Estimated by a model fitted to DFT

According to estimated HSE06, a complex of a Sn atom occupying a Si site and a vacant Si site in 3C-SiC has a pair binding energy for a Fermi level at mid-gap of 0.21 eV.